# Neural-network predictions for possibly hypothetical materials

According to ML-DFT-r2SCAN, a-Al2O3 with a crystalline SbAuC2 metal gate, with 2 interfacial O atoms per nm² (remark: a learned potential made the glass; this method failed a lab check) has a Φm,eff of 4.6 eV.
According to ML-DFT-r2SCAN, Cd3Zr on amorphous HfSiO4 (remark: a learned potential made the glass; this method failed a lab check) has a Φm,eff of 3.9 eV.
At the ML-DFT-r2SCAN level, a-HfSiO4 with a Sr3Ti metal gate (remark: a learned potential made the glass; this method failed a lab check) shows a Φm,eff of 3.6 eV.
According to ML-DFT-r2SCAN, a-ZrO2 with a LaNb metal gate (remark: a learned potential made the glass; this method failed a lab check) has a Φm,eff of 3.6 eV.
According to ML-DFT-r2SCAN, a-SiO2 with a crystalline Mo3AlN4 metal gate (remark: a learned potential made the glass; this method failed a lab check) has a Φm,eff of 3.6 eV.
According to ML-DFT-r2SCAN, a-ZrO2 with a largely disordered CuNb metal gate, with 2 interfacial O atoms per nm² (remark: a learned potential made the glass; this method failed a lab check) has a Φm,eff of 3.9 eV.
At the ML-DFT-r2SCAN level, a-HfSiO4 with an IrSb metal gate (remark: a learned potential made the glass; this method failed a lab check) shows a Φm,eff of 4.9 eV.
At the ML-DFT-r2SCAN level, Ag3Mo on amorphous Al2O3 (remark: a learned potential made the glass; this method failed a lab check) shows a Φm,eff of 4.1 eV.
According to ML-DFT-r2SCAN, largely disordered Al3Mg on amorphous Al2O3 (remark: a learned potential made the glass; this method failed a lab check) has a Φm,eff of 3.4 eV.
According to ML-DFT-r2SCAN, a-SiO2 with a Ta3Ru metal gate (remark: a learned potential made the glass; this method failed a lab check) has a Φm,eff of 4.0 eV.
At the ML-DFT-r2SCAN level, a-Al2O3 with a CaW metal gate (remark: a learned potential made the glass; this method failed a lab check) shows a Φm,eff of 3.3 eV.
At the ML-DFT-r2SCAN level, a-SiO2 with a BeZr metal gate (remark: a learned potential made the glass; this method failed a lab check) shows a Φm,eff of 3.6 eV.
At the ML-DFT-r2SCAN level, a-Al2O3 with a crystalline Ti3HfN4 metal gate (remark: a learned potential made the glass; this method failed a lab check) shows a Φm,eff of 3.3 eV.
According to ML-DFT-r2SCAN, Cd on amorphous Al2O3 (remark: a learned potential made the glass; this method failed a lab check) has a Φm,eff of 3.8 eV.
According to ML-DFT-r2SCAN, a-Al2O3 with a largely disordered TlAl metal gate, with 4.5 interfacial O atoms per nm² (remark: a learned potential made the glass; this method failed a lab check) has a Φm,eff of 4.0 eV.
According to ML-DFT-r2SCAN, a-Al2O3 with a crystalline RuVN2 metal gate (remark: a learned potential made the glass; this method failed a lab check) has a Φm,eff of 4.1 eV.
According to ML-DFT-r2SCAN, a-HfO2 with a Mo3Mg metal gate (remark: a learned potential made the glass; this method failed a lab check) has a Φm,eff of 3.4 eV.
At the ML-DFT-r2SCAN level, ZnNi on amorphous Al2O3 (remark: a learned potential made the glass; this method failed a lab check) shows a Φm,eff of 3.9 eV.
According to ML-DFT-r2SCAN, a-Al2O3 with an AgMg metal gate (remark: a learned potential made the glass; this method failed a lab check) has a Φm,eff of 3.5 eV.
According to ML-DFT-r2SCAN, a-Al2O3 with a crystalline W3Tc metal gate, with 4.5 interfacial O atoms per nm² (remark: a learned potential made the glass; this method failed a lab check) has a Φm,eff of 4.6 eV.
According to ML-DFT-r2SCAN, a-Al2O3 with a TcSi metal gate (remark: a learned potential made the glass; this method failed a lab check) has a Φm,eff of 4.3 eV.
According to ML-DFT-r2SCAN, crystalline ReRh on amorphous HfSiO4 with 7 O/nm² between them (remark: a learned potential made the glass; this method failed a lab check) has a Φm,eff of 6.0 eV.
At the ML-DFT-r2SCAN level, CoBe on amorphous ZrO2 (remark: a learned potential made the glass; this method failed a lab check) shows a Φm,eff of 4.0 eV.
At the ML-DFT-r2SCAN level, a-HfO2 with a crystalline AuMo metal gate, with 4.5 interfacial O atoms per nm² (remark: a learned potential made the glass; this method failed a lab check) shows a Φm,eff of 5.0 eV.